orthorhombic Ag₂La₂O₂SeS (Pca2₁) by ML-r2SCAN → static dielectric constant 21.8
monoclinic V₄MnK₂O₁₂ (P2₁/c) by ML-r2SCAN+U and HSE06 → electronic permittivity 3.49
MnSi/CdS(0001) Schottky junction by ML-r2SCAN → interface energy 1.83 J/m²
tetragonal Au₂Pd₅As (I4/mmm) by ML-r2SCAN → predicted band gap 0.00 eV